Approximate values from a learned model for possibly hypothetical materials

Compound & Space group & Method & Formation energy [eV per atom] \\
\hline
Sc8CoIn2 & Immm, no. 71 & ML-r2SCAN & -0.26 \\